ML estimates for real and hypothetical materials (not first-principles results)

The (111) surface of W5AuBi (P4mm) was studied in ML-r²SCAN, where its work function Φ equals 4.31 eV.
monoclinic Cs2NpCd2I8Cl2 (P21, no. 4) (T/K = 300) was studied in ML-r²SCAN+rVV10, where its lattice contribution to thermal conductivity in the isotopically pure limit equals 0.240 W/(m·K).
the (101) tetragonal SrCaCdHgSe4 surface (P4/nmm, no. 129) was studied in ML-r²SCAN+rVV10, where its valence band maximum below the vacuum level equals 5.31 eV.
Within ML-r²SCAN, the (Au_Y + Y_Au) defect complex in monoclinic AuY7O12 (C2/c, no. 15) (charge: 0) is found to have an energy cost of swapping two nearby atoms of 2.48 eV.
largely disordered LuPt/a-Al2O3 was studied in ML-r²SCAN (remark: a learned potential made the glass; this method failed a lab check), where its effective gate work function φm,eff equals 3.57 eV.
Within ML-r²SCAN+rVV10, CuZn(110) in contact with VB(101) (CrB structure) (remark: this method failed a lab check) is found to have a separation work of 3.31 J/m^2.
Within ML-r²SCAN+rVV10, Fd-3m LaPt2(111) on Fm-3m SrO(100) (remark: this method failed a lab check) is found to have an ideal work of separation (W_sep) of 1.20 J/m^2.
Within ML-r²SCAN, orthorhombic Mo7W7C2S2 (Amm2, no. 38) is found to have a rigidity modulus of 104 GPa.
Within ML-r²SCAN+rVV10 with HSE06 band edges, Pca21 Bi2MoO6(100) on P4/nmm AgLaOTe(001) is found to have an Ev(Bi2MoO6) - Ev(AgLaOTe) of -2.70 eV.
Within ML-r²SCAN, orthorhombic Ga3Cu2Ag5Te3Se5 (I212121, no. 24) is found to have a low-frequency dielectric constant of 14.0.
Within ML-r²SCAN, quasi-harmonic to first order, rhombohedral Ag2BeGeSe4 (R-3, no. 148) is found to have an average linear CTE at 300 K (r2SCAN) of 9.0 ×10⁻⁶ K⁻¹.
Within ML-r²SCAN with hybrid band edges, a-Ga2O3 on a SiGe substrate (remark: a learned potential made the glass; this method failed a lab check) is found to have an Ec(Ga2O3) - Ec(SiGe) of -0.33 eV.
hexagonal BaGaGe (P63/mmc, no. 194) was studied in ML-r²SCAN, where its room-temperature resistivity equals 119 micro-ohm cm.
Substitutional Al on the Se site in tetragonal CdZn4Se5 (I-4m2, no. 119) was studied in ML-r²SCAN with HSE06 band edges (remark: further charges may be stable), where its ε(0/-) − Ev equals 1.59 eV.
amorphous Te0.75Ge0.13Si0.12 was studied in ML-r²SCAN+D3 (remark: a learned potential made the glass), where its ΔE_form equals 0.06 eV/atom.
Antisite C on the Si sublattice in rhombohedral SiC (R3m, no. 160) (in the growth limit that most favours this defect) was studied in ML-r²SCAN with HSE06 band edges (remark: further charges may be stable), where its defect formation enthalpy with the Fermi energy at midgap equals 3.34 eV.